These calculated values have been blurred a little, so none is exact.

Question: For a CdMgTe (Cd fraction 0.875)/HgMgTe (Hg fraction 0.5625) heterostructure, pseudomorphic on CdTe(110), what is the conduction band lineup (second layer measured from the first layer) in approximate HSE06 + SOC? Answer: -0.3 eV.
Approximate HSE06 + SOC puts the conduction band lineup (second layer measured from the first layer) for a Zn0.125Mg0.875S0.75Te0.25/CdS heterostructure, pseudomorphic on InP(001) at -1.38 eV.
As for an InP/In0.875Ga0.125As0.1875P0.8125 heterostructure, pseudomorphic on InP(001), the conduction band lineup (second layer measured from the first layer) with approximate HSE06 + SOC comes out at about 0.01 eV.
System: an InP/In0.8125Ga0.1875As0.0625P0.9375 heterostructure, pseudomorphic on InAs0.25P0.75(110); functional: approximate HSE06 + SOC; conduction band lineup (second layer measured from the first layer): -0.2 eV.
For an AlGaSb (Al fraction 0.8125)/AlAsSb (Sb fraction 0.6875) heterostructure, pseudomorphic on InAs(001), the conduction band lineup (second layer measured from the first layer) at the approximate HSE06 + SOC level of theory is 0.1 eV.
The approximate HSE06 + SOC value of the conduction band lineup (second layer measured from the first layer) for a Ge/SiGe (Ge fraction 0.03125) heterostructure, pseudomorphic on Si0.4375Ge0.5625(001) is about -0.65 eV.
The conduction band lineup (second layer measured from the first layer) obtained with approximate dielectric-dependent hybrid + SOC for a KTa0.75Sb0.25O3/Sr0.5Ca0.5SnO3 heterostructure, pseudomorphic on SrTiO3(001) (remark: this method failed a lab check: barrier for electrons) is 0.4 eV.
The approximate dielectric-dependent hybrid + SOC conduction band lineup (second layer measured from the first layer) for a β-(Al0.75Ga0.25)2O3/β-(Al0.375Ga0.625)2O3 heterostructure, pseudomorphic on β-Al0.75Ga1.25O3(−201) is about -0.81 eV.
Our approximate HSE06 + SOC estimate of the conduction band lineup (second layer measured from the first layer) for Al0.125Ga0.875As0.5P0.5/GaAs on In0.25Ga0.75P(001) is -0.4 eV.
As for a β-Al1.5In0.25Ga0.25O3/β-(Al0.375Ga0.625)2O3 heterostructure, pseudomorphic on β-Al0.75Ga1.25O3(001), the conduction band lineup (second layer measured from the first layer) with approximate dielectric-dependent hybrid + SOC comes out at -0.3 eV.
The entry for ZnTe/Cd0.5625Mg0.4375Se on GaSb(001) records the approximate HSE06 + SOC conduction band lineup (second layer measured from the first layer) as -1.00 eV.
Evaluating the conduction band lineup (second layer measured from the first layer) for a β-(Al0.75Ga0.25)2O3/β-(Al0.25Ga0.75)2O3 heterostructure, pseudomorphic on β-Al1.5Ga0.5O3(−201) with approximate dielectric-dependent hybrid + SOC gives about -0.9 eV.
Going by approximate dielectric-dependent hybrid + SOC, the conduction band lineup (second layer measured from the first layer) for PbHfO3/KTa0.5Nb0.5O3 on KTa0.5Nb0.5O3(001) (remark: this method failed a lab check: barrier for electrons) should be -0.5 eV.
If approximate HSE06 + SOC is used for an InAs/GaSb heterostructure, pseudomorphic on GaSb(001), the resulting conduction band lineup (second layer measured from the first layer) is 0.93 eV.
Modelling InP/In0.875Ga0.125As0.1875P0.8125 on InP(001) with approximate HSE06 + SOC, one finds that the conduction band lineup (second layer measured from the first layer) is about 0.08 eV.
For a β-AlIn0.25Ga0.75O3/β-AlGaO3 heterostructure, pseudomorphic on β-AlGaO3(001), the conduction band lineup (second layer measured from the first layer) expected from approximate dielectric-dependent hybrid + SOC is 0.2 eV.
The predicted conduction band lineup (second layer measured from the first layer) for Hg0.125Zn0.8125Mg0.0625Se/Zn0.625Cd0.375S0.5Se0.5 on GaAs(001), using approximate HSE06 + SOC, is about 0.2 eV.
If you need the conduction band lineup (second layer measured from the first layer) for an AlAs0.5P0.3125Sb0.1875/InAlP (In fraction 0.4375) heterostructure, pseudomorphic on GaAs(001), approximate HSE06 + SOC gives about -0.10 eV.
